Surrogate-model predictions for materials that may not exist

C4 Ca3 Ru1 (C2/m) by ML-r²SCAN → spectral reflectance R(λ) at 550 nm 37.8 %
BaRaLi8Sb4 (Pmm2) by ML-r²SCAN → r2SCAN-calculated gap in the absence of spin-orbit effects 0.87 eV